ML estimates for real and hypothetical materials (not calculations):

Crystal & Functional & Energy per unit interface area [J m-2] \\
\hline
Ni3B contact on O-terminated diamond(001) & ML-DFT-r2SCAN & -0.8 \\